Estimates, from a fitted model

Columns: ML-estimated thermal conductivity [W/m·K]; ML-estimated volume per atom [Å³]
Zr2PdS6 is 12.2 20.8
BeAl1.99Fe0.01O4 is 31.3 8.11
C2/c Y2TiTe5 is 0.83 28.2
Ca3Al2As4 is 2.58 24.1
Zn0.6Mg0.4Se is 3.94 23.9
SmH3 (samarium(III) hydride) is 5.3 10.32
Cd0.96Be0.04Te is 2.80 32.8
Fe2SeO4 is 2.74 12.54
MgCoP is 5.5 13.57
P-31c Ni3Te6Mo2 is 2.34 21.9
YAgSb is 1.48 24.0
Tl2CdSnTe3.7Se0.3 is 0.365 31.8
Ti0.97Ru0.03O2 is 7.0 10.69
FeH3 (iron trihydride) is 17.3 5.73
Al2GeO5 is 8.5 10.66
Ca1.004Mg0.982Fe0.011Mn0.0015Zn0.0015C2O6 is 5.6 10.60
Lu2GeSe3 is 2.96 23.8
Hf2O7Sm2 is 1.96 13.51
Cd0.82Be0.18Te is 1.67 31.2
Dy4Ge3O12 is 3.80 13.62
Cd2Si is 7.4 21.9
Ce9Er2Sb2As12 is 1.00 25.3
Ca3PbW3O14 is 2.12 13.00
NiSbTe is 24.5 20.9